Formula  Symmetry  Method  Predicted energy gap [eV]
Cs3Sb2Cl9 (cesium antimony chloride)  R-3  ML-hybrid DFT (HSE06)  3.22
CaPt(CN)4  I4/m  ML-hybrid DFT (HSE06)  4.45
ordered GaTe0.5S0.5  P63mc  ML-hybrid DFT (HSE06)  1.28
Cd2(SH)SCl  P21/m  ML-HSE06+D3  2.87
Cs2Rb2VCrF10  P21/c  ML-hybrid DFT (HSE06)  3.62
GdZnPO  P4/nmm  ML-hybrid DFT (HSE06)  1.83
Hf2SeN2  Ibca  ML-hybrid DFT (HSE06)  2.51
BaFeS2  Amm2  ML-hybrid DFT (HSE06)  1.82
KPaN2  R-3m  ML-hybrid DFT (HSE06)  3.21
Ga3Cr2Nb(SO4)6  P1  ML-hybrid DFT (HSE06)  2.26
Ca4Mg3Ni2F18  P42/mnm  ML-hybrid DFT (HSE06)  6.70
RbIrF5  C2/c  ML-G0W0 with spin-orbit coupling  3.98
Sr4CaTe5  I4  ML-hybrid DFT (HSE06)  2.50
Ag3AsS3  P213  ML-hybrid DFT (HSE06)  2.43
Ba2LuCo2F11  P32  ML-hybrid DFT (HSE06)  5.11
La3ON2  P-3m1  ML-hybrid DFT (HSE06)  0.00